{"formula": "ordered Sr0.5Ca0.5Zn2N2", "sg": "C2/m", "xc": "ML-HSE", "predicted Eg [eV]": 1.85}
{"formula": "BaYb3Ga6As4Rh6", "sg": "Cmcm", "xc": "ML-HSE", "predicted Eg [eV]": 0.00}
{"formula": "RuTlSe2", "sg": "C2/m", "xc": "ML-HSE", "predicted Eg [eV]": 0.00}
{"formula": "BeCaO2", "sg": "I-42d", "xc": "ML-GW (G₀W₀@r2SCAN)", "predicted Eg [eV]": 7.69}
{"formula": "Ag4LiCl7", "sg": "Cm", "xc": "ML-HSE", "predicted Eg [eV]": 0.06}
{"formula": "HfCaCuO4", "sg": "P4_122", "xc": "ML-HSE", "predicted Eg [eV]": 3.43}
{"formula": "Sn2KRbO3", "sg": "P2_13", "xc": "ML-HSE", "predicted Eg [eV]": 2.06}
{"formula": "Tl2SeCl6", "sg": "Fm-3m", "xc": "ML-HSE", "predicted Eg [eV]": 3.07}
{"formula": "Ni5ZnAs6P2", "sg": "P1", "xc": "ML-HSE", "predicted Eg [eV]": 0.00}
{"formula": "Ga2Au2SiO4", "sg": "P3", "xc": "ML-HSE", "predicted Eg [eV]": 0.00}
{"formula": "TaHf12Sr4TlS32", "sg": "R-3", "xc": "ML-HSE", "predicted Eg [eV]": 1.90}
{"formula": "C15H18Cl2O2", "sg": "P1", "xc": "ML-HSE", "predicted Eg [eV]": 4.67}
{"formula": "Tl3Li4Na2K3F12", "sg": "R3m", "xc": "ML-HSE", "predicted Eg [eV]": 4.93}
{"formula": "AlBa3Sb2P", "sg": "Cmce", "xc": "ML-HSE", "predicted Eg [eV]": 1.03}
{"formula": "PdInHfLa2S7", "sg": "P3m1", "xc": "ML-HSE", "predicted Eg [eV]": 0.07}
{"formula": "Au5Sn3Cd2Cs5Se15", "sg": "Cmm2", "xc": "ML-HSE", "predicted Eg [eV]": 1.90}